CdPa₂Se₄Y (P4̄m2, tetragonal); ML-r2SCAN+rVV10; bulk modulus K: 81 GPa
AgMn₃ (Cmcm, orthorhombic); ML-r2SCAN; bulk modulus K: 84 GPa
C₉H₅AsS₂ (P2₁/c, monoclinic); ML-r2SCAN+rVV10; bulk modulus K: 11.0 GPa
NiPd5P (P4/mmm); ML-r2SCAN; bulk modulus K: 178 GPa
Cu₂RhSc (Pma2, orthorhombic); ML-r2SCAN; bulk modulus K: 146 GPa
Ge₂Rh₃Sn (P6/mmm, hexagonal); ML-r2SCAN; bulk modulus K: 164 GPa
CoPaTe₂ (R3m, rhombohedral); ML-r2SCAN+rVV10; bulk modulus K: 43.6 GPa
As₃DyMg₃ (R3̄, rhombohedral); ML-r2SCAN; bulk modulus K: 58 GPa
AuScTe₂ (P4₂/m, tetragonal); ML-r2SCAN; bulk modulus K: 23.0 GPa
ScTi3Mn4SbO14 (Cm); ML-r2SCAN; bulk modulus K: 160 GPa
BaMo₄O₁₆P₂ (I4̄2m, tetragonal); ML-r2SCAN+U; bulk modulus K: 63 GPa
Ba4Pd3O9 (P1); ML-r2SCAN; bulk modulus K: 90 GPa
Cr₂PtRh (I4̄m2, tetragonal); ML-r2SCAN; bulk modulus K: 185 GPa
O₄Pb₃Zr₄ (P3̄m1, trigonal); ML-r2SCAN; bulk modulus K: 98 GPa
Rh₂Se₄Zn (Fd3̄m, cubic); ML-r2SCAN+rVV10; bulk modulus K: 100 GPa
Al₄CaH₂O₁₂Si₂ (Cc, monoclinic); ML-r2SCAN; bulk modulus K: 115 GPa